Learned estimates of DFT results for known or invented materials (not first-principles results)

trigonal Ag2Te3Zn (P-3m1, No. 164)
functional: ML-r²SCAN
predicted energy gap: 0.00 eV

tetragonal CaMg4O5 (I4/m, No. 87)
functional: ML-r²SCAN
remark: without LO-TO splitting
maximum zone-center phonon frequency (no LO-TO splitting): 588 1/cm

tetragonal Cd3Mg2S4Te (I-4m2, No. 119), Li atom occupying a Mg lattice site, at the defect's most favorable μ limit
functional: ML-r²SCAN+rVV10 with HSE06 band edges
remark: further charges may be stable
defect formation energy E^f for a mid-gap Fermi level: 0.03 eV

rhombohedral BeBrGeLa (R-3m, No. 166)
functional: ML-r²SCAN+rVV10
conduction-band effective mass: 0.57 mₑ